Learned estimates of DFT results for known or invented materials:

Pd on amorphous HfSiO4 / ML-r²SCAN (remark: a learned potential made the glass; this method failed a lab check) / metal gate effective work function 5.2 eV